Machine-learning estimates, not calculations

Formula  Symmetry  Case  Theory  Migration barrier [eV]
SiC  P6$_{3}$mc, hexagonal  diffusion of Si-site In via Si vacancies, 4H, neutral  ML-estimated r²SCAN  5.61